Compound; Symmetry; Case; Functional; Remark; Result
TaSi4N7; F-43m; interstitial N; ML-r2SCAN with HSE06 band edges; further charges may be stable; (+/0) charge transition level above the VBM 1.24 eV
Sb2AsTe; #164; -; ML-r2SCAN+rVV10; -; plasma energy ħω_p 2.14 eV
Ni5Mg6; Immm; Mg and Ni on each other's sites, charge: 0; ML-r²SCAN; -; antisite pair formation energy (nearby sites) 0.94 eV
W(110) on VC(001) (rock salt structure); -; -; ML-r2SCAN+rVV10; this method failed a lab check; work of separation 4.25 J/m^2
CuMg2GaS4; #121; substitutional O impurity at the S site (O_S); ML-DD-RSH-CAM; further charges may be stable; (0/-) charge transition level above the VBM 4.12 eV
Ba2SeS3; #6; vacant Se site (Va_Se); ML-HSE06; further charges may be stable; (0/-) charge transition level above the VBM 1.59 eV
Ba3P2O8(01-15) (R-3m) covered by SrMg2Bi2(10-11) (P-3m1); -; -; ML-r2SCAN+rVV10 with HSE06 band edges; -; hole barrier from the film into the substrate 4.87 eV
Pt3Ga on InAs(001); -; -; ML-r2SCAN with HSE06 band edges; this method failed a lab check; electron barrier height -0.26 eV